ML estimates for possibly hypothetical materials (not calculations).

ML-r2SCAN gives α-Na3AlH6 a vibrational contribution to the free energy at 600 K of 37 meV atom⁻¹.
ML-r2SCAN shifted to the HSE06 gap gives Lu2Ge2O7 (space group P43212) a photon energy at which the direct absorption coefficient reaches 1 μm⁻¹ of 5.7 eV.
ML-r2SCAN+rVV10 predicts that V2SiTe4 (space group P-1) has a bulk-to-shear modulus ratio of 1.4.
ML-r2SCAN+U predicts that Ba3CuAs2O9 (space group C2/c) has a spacing of the two lowest conduction bands in the spin channel of the CBM of 0.5 eV.